| compound | space group | functional | estimated electronic band gap [eV] |
|---|---|---|---|
| Co2Cd3O6 | C2 | ML-r²SCAN+U | 0.96 |